Rough figures, taken from calculations and perturbed at random

At the approximate HSE level, Na at an interstitial site neighboring Sn at a substitutional site in diamond cubic elemental silicon shows a binding energy of the complex for neutral pair from neutral constituents (positive means attraction) of 0.38 eV.
According to approximate HSE, Y on the Al site neighboring Be on the Al site in 2H-aluminium nitride (remark: the host may rearrange around Be_Al–Y_Al(+1)) has a binding energy of the complex for E_F at the VBM (positive means attraction) of 0.64 eV.